Surrogate-model predictions:

Crystal  Space group  System  Functional  Remark  Result
NaLi6Ge3B3S14  I-4  -  ML-HSEsol  -  predicted energy gap 3.86 eV
amorphous Si₀.₆₈B₀.₃₂OxNy (N/(N+O) = 0.08)  -  -  ML-r2SCAN+rVV10  a learned potential made the glass  density (d) 2.13 g/cm³
amorphous Y56As26Ga18 oxide  -  -  ML-r²SCAN  a learned potential made the glass  formation energy E_f -3.02 eV per atom
tetragonal H₂MgO₄(001) slab  I4₁/amd, no. 141  -  ML-r2SCAN+U+rVV10  -  ionization potential 6.40 eV
Mo4PdInN2  P2/m  (001) surface  an ML model of the study of adsorption in HSE06+D4 (starting from r2SCAN's structures)  -  hydrogen adsorption energy E_ads at the HSE06-D4 level -0.09 eV
R-3 La4Ti3O12(10-14) on Pnma Ca3AsN(001), fit 2  -  -  ML-r2SCAN+rVV10  this method failed a lab check  work of separation 1.42 J/m²
orthorhombic Ga₃NbZr₄(010) slab  Imm2, no. 44  -  ML-r²SCAN  -  work function φ 3.73 eV
rhombohedral AlLa₉Ge₃S₂₁  R3, no. 146  -  ML-r2SCAN+rVV10  without LO-TO splitting  highest Γ-point phonon frequency 433 cm⁻¹
tetragonal KCsTe  P4/nmm, no. 129  -  ML-r²SCAN  -  E_f -1.25 eV per atom
amorphous GeO₂-SrO-Y₂O₃ (29.2 mol% SrO and 4.2 mol% Y₂O₃, balance GeO₂)  -  -  ML-r2SCAN+rVV10  a learned potential made the glass  elastic modulus 64 GPa
HfAl₃/AlGaAs₂(110) metal-semiconductor junction  -  -  ML-r²SCAN  -  interface energy 1.07 J/m²
Pnma GdScO3(110) on P63/mmc MoTe2(0001), fit 2  -  -  ML-r2SCAN+rVV10  this method failed a lab check  work of separation 0.43 J/m²
monoclinic Ga₄SrO₇  C2/c, no. 15  -  ML-r²SCAN  without LO-TO splitting  highest Γ-point phonon frequency 829 cm⁻¹
rhombohedral Sc₂₂RbC₁₇  R3m, no. 160  -  ML-r²SCAN  -  rigidity modulus 54 GPa
cubic Ga₆W₆N  Fd-3m, no. 227  -  ML-r²SCAN  -  average linear thermal expansion coefficient at 300 K 8.7 ppm/K
amorphous SiO₂/HfO₂ with a mixed-oxide dipole layer (50% Dy, 50% Pa)  -  -  ML-r²SCAN  a learned potential made the glass; this method failed a lab check; the HfO2 is largely crystalline  ΔVt -0.183 V
amorphous Zr74Hf13La13 oxide  -  -  ML-r2SCAN with HSE06's shift  a learned potential made the glass; this method failed a lab check  predicted optical gap E_opt from Tauc extrapolation 5.16 eV
Ba2CdTe2  P4/mbm  -  ML-HSE06  -  predicted energy gap 0.41 eV
fcc Cu  -  isolated Sb solute atom  ML-r²SCAN  -  ΔH_sol (elemental solute reference) 0.85 eV
orthorhombic Nb₂SnSe₄  Pbcm, no. 57  pair of Sn_Nb and Nb_Sn antisite defects, charge: 0  ML-r²SCAN  -  formation energy of a close antisite pair 3.68 eV
monoclinic NiMgSi₂(201) slab  C2, no. 5  -  ML-r²SCAN  -  work function φ 4.20 eV
defect chalcopyrite ZnAl₂Te₄(100)/tetragonal Sr₂TiO₄(001)  -  -  ML-r2SCAN+rVV10 with HSE06 band edges  -  valence band offset ΔEv (positive if lower in the substrate) -0.82 eV
trigonal Hf₃LiTe₆  P-3m1, no. 164  -  ML-r2SCAN+rVV10  -  compression modulus 33.2 GPa
rhombohedral WV₂Mg₄Ac₂N₁₀  R3m, no. 160  -  ML-r2SCAN, quasi-harmonic to first order  -  mean linear thermal expansion coefficient at 300 K from r2SCAN 6.2 ppm/K